{"formula": "Ti4CrPC2", "sg": "R-3m", "xc": "ML-DFT (r2SCAN)", "electronic density of states at the Fermi level N(EF) [per eV per atom]": 0.397}
{"formula": "P63mc CuI(11-20) on F-43m YPtSb(110)", "xc": "ML-r2SCAN+rVV10 with HSE06 band edges", "conduction band discontinuity ΔEc (positive if higher in the film) [eV]": 0.65}
{"formula": "hexagonal Mn₂Mg₅", "sg": "No. 194", "xc": "ML-DFT (r2SCAN)", "electronic density of states at the Fermi level N(EF) [per eV per atom]": 0.447}
{"formula": "monoclinic MgAg₈Al₂", "sg": "No. 12", "xc": "ML-DFT (r2SCAN)", "light transmittance τv of a 10 nm layer [%]": 31.8}
{"formula": "tetragonal V₄Pd₅Zn", "sg": "No. 83", "xc": "ML-DFT (PBEsol)", "ρ_calc [g cm⁻³]": 9.8}
{"formula": "monoclinic Cd(SH)₂", "sg": "No. 8", "xc": "ML-DFT (r2SCAN)", "maximum longitudinal piezoelectric voltage coefficient [mV m/N]": 195}
{"formula": "monoclinic Ba₂CaUO₆", "sg": "No. 9", "xc": "ML-DFT (r2SCAN)", "volume [Å³ per atom]": 16.7}
{"formula": "orthorhombic RbTlSO₄", "sg": "No. 63", "xc": "ML-r2SCAN+U shifted to the HSE06 gap", "direct-transition absorption coefficient α(589 nm) [per μm]": 0.0}
{"formula": "rhombohedral LuB", "sg": "No. 166", "xc": "ML-r2SCAN+rVV10", "λ × ρ0 [×10⁻¹⁶ Ω m²]": 12.1}
{"formula": "MgZnNi2As4O14", "sg": "P-1", "case": "at 300 K", "xc": "ML-r2SCAN+U", "anharmonic phonon linewidth as a percentage of phonon frequency (weighted by heat capacity)": 2.06}
{"formula": "Ca (001)/LaAlO₃ (112̄0) interface", "xc": "ML-r2SCAN+rVV10", "remark": "this method failed a lab check", "Wad (capped at 2γ_metal) [J/m^2]": 1.11}
{"formula": "tetragonal La₆O₈S", "sg": "No. 123", "xc": "ML-DFT (r2SCAN)", "vibrational free energy at 100 K [meV/atom]": 42.4}
{"formula": "tetragonal BaSnP₂", "sg": "No. 122", "xc": "ML-DFT (r2SCAN)", "r2SCAN band gap before spin-orbit correction [eV]": 1.19}
{"formula": "RbReO4", "sg": "Pnma", "xc": "ML-DFT (r2SCAN)", "vibrational free energy at 50 K [meV/atom]": 62.1}
{"formula": "amorphous Fe₄₆Co₁₆Si₁₃P₂₅ alloy (at.%)", "xc": "ML-DFT (r2SCAN)", "remark": "a learned potential made the glass", "average coordination number": 11.1}
{"formula": "orthorhombic SbAsSeSBr₆", "sg": "No. 42", "xc": "ML-r2SCAN+rVV10 shifted to the HSE06 gap", "ideal solar conversion efficiency of a 0.5 micron thick PV cell without phonon-assisted absorption [%]": 16.0}